Estimated by a model fitted to DFT

## P6₃mc InN(101̄0)/Pnma MoO₃(100) junction
surrogate r2SCAN+rVV10 results
work of separation: 0.54 J/m²

## P6₃/mcm Y₅Si₃(101̄0)/I4/mmm K₂UO₄(001) junction
surrogate r2SCAN+rVV10 results
remark: this method failed a lab check: work of separation
work of separation: 1.13 J/m²

## Pm3̄m BaNbO₃(110)/I4̄ Zr₃Te(101) junction
surrogate r2SCAN+rVV10 results
work of separation: 1.59 J/m²

## P6₃/mmc La(0001)/Pm3̄m LuMg(100) junction
surrogate r2SCAN+rVV10 results
work of separation: 2.09 J/m²

## V(110) on TiB(210) (FeB structure)
surrogate r2SCAN+rVV10 results
remark: this method has passed no lab check, and failed one on pairs that react
work of separation: 4.79 J/m²

## R-3m PtCoO2(0001) on Pm-3m Pd3Sn(110)
surrogate r2SCAN+rVV10 results
work of separation: 4.14 J/m²

## Pnma PbCl₂(100)/Fm3̄m HfO₂(111) junction
surrogate r2SCAN+rVV10 results
work of separation: 0.38 J/m²

## I4₁/amd Sn(100)/Fm3̄m ZrO₂(110) junction
surrogate r2SCAN+rVV10 results
remark: this method failed a lab check: work of separation
work of separation: 0.63 J/m²

## C2/c LiTa₃O₈(110)/Pnma Ca₂SiO₄(010) junction
surrogate r2SCAN+rVV10 results
work of separation: 0.96 J/m²

## I4/mcm Ta₅Si₃(101)/P4̄m2 CdZnTe₂(100) [zincblende (110)] junction
surrogate r2SCAN+rVV10 results
remark: this method failed a lab check: work of separation
work of separation: 1.68 J/m²

## Pm3̄m NiAl(111)/P6₃/mmc Zn(0001) junction
surrogate r2SCAN+rVV10 results
work of separation: 2.97 J/m²

## P3̄m1 Ta₂C(011̄1)/Pm3̄m CoAl(100) junction
surrogate r2SCAN+rVV10 results
work of separation: 5.14 J/m²